Estimated by a model fitted to DFT

## theta-Al2O3, Al-site Si adjacent to an interstitial Cu atom (Si_{Al}–Cu_{i})
surrogate HSE06 results
remark: shallow levels aren't counted
E(0/+2) - E_VBM: 4.97 eV